Estimated by a model fitted to DFT

## Nb (110) (Im-3m) deposited on PtO2 (100) (Pnnm)
surrogate r2SCAN+rVV10 results
remark: this method failed a lab check: work of separation
work of separation W_sep: 5.59 J m-2